Surrogate-model predictions

With surrogate HSE06, we obtain for a B–Ta defect pair (B(Hf)–Ta(Hf)) in hafnium oxide (space group Pca21) (remark: shallow levels aren't counted) a (2+/+) CTL above the VBM of 0.67 eV.
With estimated HSE06, we obtain for interstitial Mn next to interstitial N in bixbyite In2O3 (space group Ia-3) (remark: shallow levels aren't counted) a (4+/3+) CTL above the VBM of 0.25 eV.
Calculations on Nb on Ga's site next to interstitial K in β-Ga2O3 (space group C2/m) with surrogate HSE06 (remark: shallow levels aren't counted) yield a (2+/+) CTL above the VBM of 3.17 eV.
With ML-HSE06, we obtain for a Ti–vacancy defect pair (Ti(Y)–V(O)) in cubic yttrium oxide (space group Ia-3) (remark: shallow levels aren't counted) a (2+/+) CTL above the VBM of 3.48 eV.
Calculations on a Li–S defect pair (Li(Si)–S(O)) in low quartz (silica) with ML-HSE06 (remark: shallow levels aren't counted) yield a (3+/2+) CTL above the VBM of 0.79 eV.
Calculations on a Li–O defect pair (Li(i)–O(i)) in corundum (alumina) with surrogate HSE06 (remark: shallow levels aren't counted) yield a (2+/+) CTL above the VBM of 0.73 eV.
Calculations on a Sn–K defect pair (Sn(Mg)–K(i)) in magnesium oxide (space group Fm-3m) with ML-predicted HSE06 (remark: shallow levels aren't counted) yield a (+/0) CTL above the VBM of 5.92 eV.
Calculations on interstitial N next to interstitial Ni in zinc-blende SiGe (space group F-43m) (an ordered alloy) with surrogate HSE06 (remark: shallow levels aren't counted) yield a (+/0) CTL above the VBM of 0.14 eV.
With ML-HSE06, we obtain for C on Zr's site next to a vacancy of Zr in monoclinic ZrO2 (space group P21/c) (remark: shallow levels aren't counted) a (-/2-) CTL above the VBM of 1.85 eV.
Calculations on a Cr–O defect pair (Cr(i)–O(i)) in beta-silicon nitride with ML-estimated HSE06 (remark: shallow levels aren't counted) yield a (+/0) CTL above the VBM of 1.68 eV.
With ML-HSE06, we obtain for a vacancy of O next to interstitial Mn in rhombohedral LaAlO3 (space group R-3c) (remark: shallow levels aren't counted) a (5+/4+) CTL above the VBM of 1.45 eV.
With ML-estimated HSE06, we obtain for Ag on Ga's site next to C on As's site in zinc-blende GaAs (space group F-43m) (remark: shallow levels aren't counted) a (0/-) CTL above the VBM of 0.02 eV.
Calculations on an O–Fe defect pair (O(S)–Fe(i)) in molybdenite (molybdenum disulfide) (space group P63/mmc) with estimated HSE06 (remark: shallow levels aren't counted) yield a (2+/+) CTL above the VBM of 0.37 eV.
With estimated HSE06, we obtain for Ag on Zn's site next to Cu on Zn's site in wurtzite ZnO (space group P63mc) (remark: shallow levels aren't counted) a (+/0) CTL above the VBM of 0.27 eV.
Calculations on a vacancy–Ni defect pair (V(O)–Ni(i)) in rutile titanium dioxide (space group P42/mnm) with ML-predicted HSE06 (remark: shallow levels aren't counted) yield a (4+/3+) CTL above the VBM of 1.78 eV.
With ML-predicted HSE06, we obtain for an Al–As defect pair (Al(Hf)–As(Hf)) in HZO (space group Pc) (long-range-ordered alloy) (remark: shallow levels aren't counted) a (+/0) CTL above the VBM of 0.92 eV.
With ML-HSE06, we obtain for a Mg–O defect pair (Mg(Si)–O(i)) in diamond cubic silicon (remark: shallow levels aren't counted) a (-/2-) CTL above the VBM of 1.13 eV.
With surrogate HSE06, we obtain for Mg on B's site next to Sr on B's site in h-BN (space group P63/mmc) (remark: shallow levels aren't counted) a (2+/+) CTL above the VBM of 0.63 eV.
With ML-predicted HSE06, we obtain for a Mn–Na defect pair (Mn(i)–Na(i)) in 4H-silicon carbide (remark: shallow levels aren't counted) a (3+/2+) CTL above the VBM of 0.54 eV.
Calculations on a Be–P defect pair (Be(Al)–P(N)) in wurtzite aluminum nitride with ML-HSE06 (remark: shallow levels aren't counted) yield a (2+/+) CTL above the VBM of 0.78 eV.
Calculations on a C–Co defect pair (C(O)–Co(i)) in sinoite (disilicon dinitride oxide) with ML-estimated HSE06 (remark: shallow levels aren't counted) yield a (0/-) CTL above the VBM of 3.49 eV.
Calculations on In on Cu's site next to interstitial H in Cu2O (space group Pn-3m) with ML-HSE06 (remark: shallow levels aren't counted) yield a (+/0) CTL above the VBM of 0.91 eV.
With ML-predicted HSE06, we obtain for a Ca–Si defect pair (Ca(Ga)–Si(In)) in IGZO (space group P2/m) (long-range-ordered alloy) (remark: shallow levels aren't counted) a (2+/+) CTL above the VBM of 0.03 eV.
With estimated HSE06, we obtain for a Ni–P defect pair (Ni(Ce)–P(O)) in ceria (CeO2) (space group Fm-3m) (remark: shallow levels aren't counted) a (-/3-) CTL above the VBM of 2.62 eV.
Calculations on a Mn–Re defect pair (Mn(Ga)–Re(Ga)) in wurtzite gallium nitride (space group P63mc) with surrogate HSE06 (remark: shallow levels aren't counted) yield a (3+/2+) CTL above the VBM of 0.07 eV.
With ML-predicted HSE06, we obtain for I on P's site next to La on Ga's site in zinc-blende GaP (space group F-43m) (remark: shallow levels aren't counted) a (2+/0) CTL above the VBM of 1.9 eV.
Calculations on a Nb–F defect pair (Nb(Zn)–F(i)) in cubic zinc sulfide with ML-predicted HSE06 (remark: shallow levels aren't counted) yield a (0/-) CTL above the VBM of 2.96 eV.
Calculations on a F–C defect pair (F(O)–C(i)) in zircon-type ZrSiO4 with surrogate HSE06 (remark: shallow levels aren't counted) yield a (3+/2+) CTL above the VBM of 2.4 eV.
With surrogate HSE06, we obtain for a S–Sc defect pair (S(O)–Sc(Ti)) in antiferrodistortive strontium titanate (remark: shallow levels aren't counted) a (3+/+) CTL above the VBM of 1.34 eV.
Calculations on a S atom occupying a F lattice site adjacent to vanadium at an interstitial site in calcium fluoride (space group Fm-3m) with ML-estimated HSE06 (remark: shallow levels aren't counted) yield a (3+/2+) CTL above the VBM of 2.58 eV.
With ML-predicted HSE06, we obtain for a Fe–Li defect pair (Fe(Ge)–Li(Ge)) in tetragonal germanium dioxide (remark: shallow levels aren't counted) a (-/2-) CTL above the VBM of 1.62 eV.
With surrogate HSE06, we obtain for an Ag–Zn defect pair (Ag(Sc)–Zn(Sc)) in cubic scandium oxide (space group Ia-3) (remark: shallow levels aren't counted) a (0/-) CTL above the VBM of 1.24 eV.